Learned estimates of DFT results for known or invented materials (not first-principles results).

According to ML-r²SCAN+rVV10, the (010) surface of HfAsS (space group Immm) has a work function of 4.89 eV.

At the ML-r²SCAN level, the (14-50) surface of Mg3Pt4 (space group R-3) shows a work function of 4.48 eV.

According to ML-r²SCAN, a (11-21)-oriented surface of Ti5OC4 (space group P-3) has a work function of 3.73 eV.

According to ML-r²SCAN, a (001)-oriented surface of TiGe5 (space group Immm) has a work function of 4.55 eV.

At the ML-r²SCAN level, the (101) surface of Sn3SbPdRh7 (space group C2/c) shows a work function of 4.65 eV.

At the ML-r²SCAN level, a (010)-oriented surface of Ba2Hf3Fe2Hg3B5 (space group P2/m) shows a work function of 2.80 eV.

At the ML-r²SCAN level, a (011)-oriented surface of YVFe10Co (space group Imm2) shows a work function of 3.82 eV.

At the ML-r²SCAN level, a (010)-oriented surface of Pt4Ge5 (space group P2_1/m) shows a work function of 4.79 eV.